Machine-learning estimates, not calculations

{"formula": "C15 LuIr2(111)/cubic LaNi2(111) interface", "xc": "estimated r2SCAN+rVV10", "ideal work of separation (W_sep) [J/m²]": 4.13}
{"formula": "L12 ThRh3(111)/hexagonal sodium phosphide (10-10) interface", "xc": "estimated r2SCAN+rVV10", "remark": "this method failed a lab check: work of separation", "ideal work of separation (W_sep) [J/m²]": 1.43}
{"formula": "Fm-3m VN(100) on I41md TaP(001)", "xc": "estimated r2SCAN+rVV10", "ideal work of separation (W_sep) [J/m²]": 3.57}
{"formula": "P63/mmc Ti(0001) on P-3m1 CaMg2Sb2(0001)", "xc": "estimated r2SCAN+rVV10", "remark": "this method failed a lab check: work of separation", "ideal work of separation (W_sep) [J/m²]": 1.98}
{"formula": "P-3m1 Sb2Te(0001) on P63/mmc Zn(0001)", "xc": "estimated r2SCAN+rVV10", "ideal work of separation (W_sep) [J/m²]": 0.57}
{"formula": "δ-NbN(100)/post-perovskite CaPtO3(011) interface", "xc": "estimated r2SCAN+rVV10", "remark": "this method failed a lab check: work of separation", "ideal work of separation (W_sep) [J/m²]": 3.03}
{"formula": "Fm-3m NaI(100) on P42/m PdS(101)", "xc": "estimated r2SCAN+rVV10", "ideal work of separation (W_sep) [J/m²]": 0.5}
{"formula": "tetragonal cobalt distannide (101)/hexagonal vanadium aluminum carbide (10-10) interface", "xc": "estimated r2SCAN+rVV10", "ideal work of separation (W_sep) [J/m²]": 1.86}
{"formula": "Ag(001) on KCl(001) (rock salt structure)", "xc": "estimated r2SCAN+rVV10", "remark": "this method failed a lab check: a work of adhesion's change between two substrates", "separation work [J/m²]": 0.36}
{"formula": "Pmmn CuTe(001) on Im-3m Nb(110)", "xc": "estimated r2SCAN+rVV10", "ideal work of separation (W_sep) [J/m²]": 2.11}
{"formula": "rhombohedral PdCoO2(01-12)/bcc sodium(100) interface", "xc": "estimated r2SCAN+rVV10", "ideal work of separation (W_sep) [J/m²]": 1.39}
{"formula": "cubic niobium-tin(100)/cubic cadmium sulfide (100) interface", "xc": "estimated r2SCAN+rVV10", "remark": "this method failed a lab check: work of separation", "ideal work of separation (W_sep) [J/m²]": 2.1}
{"formula": "P-62m TaN(10-10) on Fm-3m AgCl(100)", "xc": "estimated r2SCAN+rVV10", "remark": "this method failed a lab check: work of separation", "ideal work of separation (W_sep) [J/m²]": 2}
{"formula": "C49 zirconium disilicide (010)/tetragonal CoPt(001) interface", "xc": "estimated r2SCAN+rVV10", "ideal work of separation (W_sep) [J/m²]": 6.41}
{"formula": "Pmn21 Ag3AsS4(010) on I4/mmm Bi2O2Se(101)", "xc": "estimated r2SCAN+rVV10", "ideal work of separation (W_sep) [J/m²]": 0.44}
{"formula": "P6/mmm YCo5(10-10) on I41/amd Sn(100)", "xc": "estimated r2SCAN+rVV10", "ideal work of separation (W_sep) [J/m²]": 3.34}
{"formula": "orthorhombic ZrPtGe(100)/fcc cobalt(100) interface", "xc": "estimated r2SCAN+rVV10", "ideal work of separation (W_sep) [J/m²]": 3.73}
{"formula": "cubic LaPd3(100)/cubic lithium bromide (100) interface", "xc": "estimated r2SCAN+rVV10", "remark": "this method failed a lab check: work of separation", "ideal work of separation (W_sep) [J/m²]": 0.58}
{"formula": "cubic niobium-germanium(111)/hexagonal chromium aluminum carbide (0001) interface", "xc": "estimated r2SCAN+rVV10", "ideal work of separation (W_sep) [J/m²]": 4.32}
{"formula": "orthorhombic vanadium monoboride (001)/rhombohedral Pd20Te7(01-12) interface", "xc": "estimated r2SCAN+rVV10", "ideal work of separation (W_sep) [J/m²]": 3.45}
{"formula": "fcc aluminum(100)/α-SnWO4(010) interface", "xc": "estimated r2SCAN+rVV10", "remark": "this method failed a lab check: work of separation", "ideal work of separation (W_sep) [J/m²]": 0.41}
{"formula": "kagome CoSn(10-10)/C15 YNi2(111) interface", "xc": "estimated r2SCAN+rVV10", "ideal work of separation (W_sep) [J/m²]": 3.24}
{"formula": "cubic cesium hexafluorogermanate (110)/rock-salt sodium iodide (110) interface", "xc": "estimated r2SCAN+rVV10", "ideal work of separation (W_sep) [J/m²]": 0.31}
{"formula": "cubic neodymium hexaboride (111)/rhombohedral Ba3Nb2O8(0001) interface", "xc": "estimated r2SCAN+rVV10", "remark": "this method failed a lab check: work of separation", "ideal work of separation (W_sep) [J/m²]": 0.83}